Within ML-r2SCAN, tetragonal Mn5Ge2Sb in I4/mcm, No. 140 is found to have a shear modulus μ of 42.7 GPa. Ag vacancy (Vac_{Ag}) diffusion in monoclinic Ag3ZnIn in P21/m, No. 11 (path: the easiest) was studied in ML-r²SCAN on a learned potential's paths, where its activation energy for migration equals 0.41 eV. a rhombohedral Ca2LaY3Co12O18(11-20) slab in R3m, No. 160 was studied in ML-r²SCAN+rVV10, where its work function Φ equals 3.61 eV. Within ML-r2SCAN, NaHgAsSe4 in I-4 is found to have an ε_elec from r2SCAN of 6.77. Within ML-r²SCAN+rVV10, cubic Na2S(111) on tetragonal CuInS2(110) (remark: this method failed a lab check) is found to have an interfacial work of separation of 0.53 J m⁻². Within ML-r²SCAN+rVV10, triclinic AgVP2Se6 in P1, No. 1 is found to have a predicted energy gap of 0.52 eV. tetragonal ZrO2(100) on trigonal AlPO4(10-10) was studied in ML-r²SCAN+rVV10 with HSE06 band edges, where its valence-band offset (ZrO2 minus AlPO4) equals 2.67 eV. Within ML-r2SCAN, Na3ErTaPS3O5 in P1 is found to have an electronic dielectric constant of 3.58. Within ML-r²SCAN+rVV10, orthorhombic Ag3Sn(100) on Mo2As(001) (I41/amd) (remark: this method failed a lab check) is found to have an interfacial work of separation of 2.26 J m⁻². AuAl2 on AlN(10-10) was studied in ML-r²SCAN with HSE06 band edges (remark: this method failed a lab check), where its φBn equals 2.61 eV. Within an ML model of a dielectric-dependent hybrid + SOC, PbSnO3/KTaO3 on LaScO3(001) (remark: this method failed a lab check) is found to have a valence-band offset (PbSnO3 minus KTaO3) of 0.48 eV. Within ML-r²SCAN+rVV10, amorphous Si50Mg35B15 oxide (remark: a learned potential made the glass) is found to have a ΔEf of -2.91 eV atom⁻¹. tetragonal Gd9Lu3Zr3WO28 in P4/m, No. 83 was studied in ML-HSE06, where its electronic dielectric constant equals 4.34. Within ML-r²SCAN+rVV10 with HSE06 band edges, cubic Cu3TaS4(100) on orthorhombic Ta3N5(001), fit 2 is found to have a valence-band offset (Cu3TaS4 minus Ta3N5) of -0.62 eV. tetragonal Rb2PbZnS4 in I-42m, No. 121 was studied in ML-r²SCAN+rVV10, where its orientation-averaged linear expansion coefficient α(300 K) equals 22.1 ppm/°C. an orthorhombic HRb2SeF(100) slab in Pna21, No. 33 was studied in ML-r2SCAN, where its ionization energy equals 3.82 eV. Within ML-HSE06 + SOC, the interface of InGaP (In fraction 0.8125) with In0.3125Al0.6875As0.8125Sb0.1875, coherently strained to (001)-oriented Zn0.0625Cd0.9375Se (remark: this method failed a lab check) is found to have a conduction-band offset (In0.3125Al0.6875As0.8125Sb0.1875 minus In0.8125Ga0.1875P) of 0.44 eV. Within ML-r2SCAN, amorphous Si50Al40Zr10 oxynitride with 32% N (remark: a learned potential made the glass) is found to have a static dielectric constant ε0 of 8.6. Within ML-HSE06 + SOC, the interface of In0.1875Al0.125Ga0.6875Sb with In0.25Al0.75As0.3125Sb0.6875, coherently strained to (001)-oriented GaSb (remark: this method failed a lab check) is found to have a conduction-band offset (In0.25Al0.75As0.3125Sb0.6875 minus In0.1875Al0.125Ga0.6875Sb) of 0.33 eV. Within ML-r²SCAN+rVV10, Fm-3m PbSe(110) on Ibam Na3AgO2(001) (remark: this method failed a lab check) is found to have an interfacial work of separation of 0.75 J m⁻². a trigonal CaTl2Sn3P2S11(10-11) slab in P3m1, No. 156 was studied in ML-r²SCAN+rVV10, where its surface energy σ equals 0.32 J m⁻². rhombohedral SnGeTe2 in R3m, No. 160 was studied in ML-r²SCAN+rVV10, where its average lattice thermal conductivity κL at 300 K without isotope scattering (Boltzmann transport equation, r2SCAN) equals 1.78 W/m·K. Within ML-r2SCAN, the (111) surface of CrSi3Ge3W in F-43m is found to have a work function Φ of 4.60 eV. Within ML-r2SCAN, orthorhombic Ti3CrIr2 in Cmmm, No. 65 is found to have an ωp of 3.11 eV.